{"formula": "Ag1 O5 Sm1 U1", "sg": "#12", "xc": "ML-r2SCAN+U+rVV10", "formation energy per atom [eV atom⁻¹]": -2.92}
{"formula": "Ag3 La1 Sc2 Se9 Sn3", "sg": "#63", "xc": "ML-DFT-r2SCAN", "formation energy per atom [eV atom⁻¹]": -1.01}
{"formula": "La2NiN5", "sg": "Pna21", "xc": "ML-r2SCAN+U+rVV10", "formation energy per atom [eV atom⁻¹]": -0.83}
{"formula": "UH₈C₆O₆", "sg": "#2", "xc": "ML-DFT-r2SCAN", "formation energy per atom [eV atom⁻¹]": -0.98}
{"formula": "Ca1 Ru2 Ta1", "sg": "#123", "xc": "ML-DFT-r2SCAN", "formation energy per atom [eV atom⁻¹]": -0.24}
{"formula": "Be12 C10 Ta3", "sg": "#25", "xc": "ML-DFT-r2SCAN", "formation energy per atom [eV atom⁻¹]": -0.27}
{"formula": "F4 H6 P2 Sn1", "sg": "#14", "xc": "ML-r2SCAN+rVV10", "formation energy per atom [eV atom⁻¹]": -1.18}
{"formula": "Ga1 N3 Zn3", "sg": "#160", "xc": "ML-DFT-r2SCAN", "formation energy per atom [eV atom⁻¹]": -0.15}